Estimates for ideal, clean interfaces

Within ML-estimated r2SCAN+rVV10, the I4/mmm VNi$_{3}$ (112)/C2/m In$_{2}$Ge$_{2}$O$_{7}$ (010) interface (remark: this method failed a lab check: work of separation) is found to have a work of separation W$_{sep}$ of 2.48 J/m².
P-3m1 SrMg2Bi2(0001) on I4/mmm Ba2ZrO4(001) was studied in ML-estimated r2SCAN+rVV10, where its work of separation W$_{sep}$ equals 1.06 J/m².
the P6$_{3}$/mmc C (0001)/P$\bar{6}$m2 ZrTe (10$\bar{1}$0) interface was studied in ML-estimated r2SCAN+rVV10, where its work of separation W$_{sep}$ equals 0.33 J/m².
Within ML-estimated r2SCAN+rVV10, the P4$_{3}$2$_{1}$2 ZnP$_{2}$ (001)/Fm$\bar{3}$m SrF$_{2}$ (111) interface is found to have a work of separation W$_{sep}$ of 0.37 J/m².
the P6$_{3}$/mcm Zr$_{5}$Al$_{3}$C (0001)/P6$_{3}$/mmc Hf (0001) interface was studied in ML-estimated r2SCAN+rVV10, where its work of separation W$_{sep}$ equals 3.89 J/m².
Within ML-estimated r2SCAN+rVV10, Ti(0001) on TaN-ended Ta2N(10−11) (ε-Fe2N structure) (remark: this method has passed no lab check, and failed one on pairs that react) is found to have a work of separation W$_{sep}$ of 4.56 J/m².
Pnnm Ti2Se(010) on Im-3m Mo(110) was studied in ML-estimated r2SCAN+rVV10, where its work of separation W$_{sep}$ equals 3.85 J/m².
P6/mmm LaZn5(10-10) on Fm-3m LiBr(100) was studied in ML-estimated r2SCAN+rVV10 (remark: this method failed a lab check: work of separation), where its work of separation W$_{sep}$ equals 0.52 J/m².